ML estimates for known or invented materials.

[ML-r2SCAN] RhAg4Zn5 in P4/mmm: shear modulus G = 35.6 GPa
[ML-r²SCAN+rVV10] Tl₂SiF₆ in P3̄m1: enthalpy of formation = -2.92 eV/atom